Estimates only: a machine-learned model predicted what each named method would give, and no value below is a calculation or measurement. Some random noise has been added.

ML-HSE06 | a single Zr interstitial and interstitial Hf in adjacent positions in the silicon lattice | binding energy (drop in energy from two distant neutral defects to one neutral pair) | 1.63 eV
The trapping energy (energy released when the neutral cluster binds one more neutral interstitial) for the vanadium interstitial bound to a vacant site bordered by three Zn in substitutional positions in Si, according to ML-HSE06, is 1.7 eV.
For interstitial Pd added to a vacant site bordered by one In in substitutional positions in germanium (remark: all defects neutral), the interstitial-to-cluster binding energy at the ML-HSE06 level of theory is 2.6 eV.
Q: What is the ML-HSE06 interstitial trapping energy for a monovacancy with four N substituted in its first shell in silicon after capturing a single vanadium interstitial (remark: all defects neutral)? A: 0.2 eV.
Here the defect-pair binding energy (all species neutral, positive for attraction) for interstitial B next to one Zr atom in place of a host Si atom in silicon is given by ML-HSE06 as 3.4 eV.
